Output of a DFT surrogate (not simulated directly):

crystal	symmetry	functional	remark	result
melt-quenched amorphous Si<sub>34.6</sub>Y<sub>7.1</sub>O<sub>15.2</sub>N<sub>43.1</sub>	-	ML-r2SCAN with HSE06's shift	a learned potential made the glass; this method failed a lab check	estimated optical gap E<sub>opt</sub> from Tauc extrapolation 4.43 eV
Ti<sub>3</sub>Se<sub>2</sub>	I4/mmm, no. 139	ML-DFT-PBEsol	-	elastic shear modulus 41.9 GPa